Ca2BaPt4Si3 (P-4m2) by ML-r²SCAN => interband contribution to ε$_2$ at 1 eV 29
In$_{0.375}$Al$_{0.625}$As$_{0.8125}$P$_{0.1875}$/InGaAs (68.75% In) heterostructure, (001) orientation, at the in-plane lattice constant of GaSb by ML-HSE06 with spin–orbit coupling => estimated band gap of the second layer 0.26 eV
Y21Zn14InCo29 (P-6m2) by ML-r²SCAN => CIE 1976 lightness 79
Cu5AlSn3 (P63/mcm), neutral Al vacancy, Al-rich by ML-r²SCAN => unrelaxed formation energy E$_f$ 0.7 eV
CaMgGa$_2$ (I$\bar{4}$2d) by ML-r²SCAN => lattice vibrational free energy at 600 K -171 meV per atom
TiPdPtCu (I$\bar{4}$m2) by ML-r²SCAN => Poisson's ratio 0.32
KTlHgBr$_4$ (P2$_1$/m) by ML-r²SCAN+rVV10 shifted to the HSE06 gap => direct-transition absorption onset at α = 1 × 10⁴ cm⁻¹ 3.5 eV
SrAsF$_5$ (C2/c) by ML-r²SCAN shifted to the HSE06 gap => Δn(λ → ∞) 0.07